Estimates, from a fitted model

# ML-estimated refractive index n
CsGaSiO4: 1.63
Br3H4HgP (P4/mmm): 1.97
Ce0.43Nd0.57O1.75: 2.22
Cd3B3H13Cl2O13: 1.63
Cd0.35Sr0.33Ba0.128Ca0.192Cl2: 1.72
N2H8Be0.95Mg0.05F4 (Pnma): 1.40
Mg2.99Fe0.01P2O8 (P2_1/c): 1.55
As2O3Se2: 2.25